# Learned estimates of DFT results for materials that may not exist (not first-principles results)

With ML-r²SCANh, of the electrons alone, at long wavelengths, we obtain for Zn2Sn2AsP3 (space group C2) a birefringence of 0.05.
With ML-r²SCAN+rVV10, we obtain for Ta3O6(AsO4) (space group No. 115) an electron mass (along c) of 2.8 m_e.